Rough figures, taken from calculations and perturbed at random

compound & case & theory & remark & -2/-4 transition level relative to the CBM (downward) [eV] \\
\hline
m-HfO2 & Ca on Hf's site next to Sn on Hf's site & approximate HSE06 & some electrons of Ca_Hf–Sn_Hf(-4) may be the host's own & 1.04 \\